Output of a DFT surrogate

Formula, Symmetry, Case, Functional, Remark, Result
Ti3C2Cl2/monolayer phosphorene junction, -, -, ML-r2SCAN+rVV10 with HSE06 band edges, this method failed a lab check, electron barrier 0.72 eV
Ag2MgSiSe3S, Cm, Sr on Ag's site, ML-r2SCAN with HSE06 band edges, further charges may be stable, transition level above valence band (+1/0) 1.87 eV
melt-quenched amorphous Si0.79Ca0.08P0.08Y0.05O1.935, -, -, ML-r2SCAN+rVV10, a learned potential made the glass, Young's modulus 64 GPa
Sn7O6N2, Fm-3m, -, ML-DFT (r2SCAN), -, bulk modulus 71 GPa
Al2O3 covered by crystalline Ta3HfC4, -, -, ML-DFT (r2SCAN), a learned potential made the glass; this method failed a lab check, effective work function 3.79 eV
amorphous Bi49Mg43Ge8 oxide, -, -, ML-r2SCAN+rVV10, a learned potential made the glass, formation energy -1.93 eV/atom
MgZrO3, "R3c, rhombohedral", interstitial hydrogen, "an ML model of the study of a defect (r2SCAN, against HSE06's band edges)", further charges may be stable, "defect's formation energy in mid-gap, under the growth that favours it 0.95 eV"
Ir(111) on Y2O3(110) (bixbyite structure), -, -, ML-r2SCAN+rVV10, this method failed a lab check, work of separation 1.52 J/m²
orthorhombic GeSe (100) on a cubic CaTe (100) substrate, -, -, ML-r2SCAN+rVV10 with HSE06 band edges, -, valence offset (film less substrate) 0.04 eV
Pnma CaTiO3(001) on P63/mmc SrIn2P2(0001), -, -, ML-r2SCAN+rVV10 with HSE06 band edges, -, valence offset (film less substrate) -3.38 eV
P2/c Lu2WO6(001) on Pnma NdRhO3(100), -, -, ML-r2SCAN+rVV10 with HSE06 band edges, 4f levels left out, valence offset (film less substrate) -1.87 eV
BiHg2Te4, P-3m1, (0001) surface, ML-DFT (r2SCAN), -, surface energy 0.07 J/m2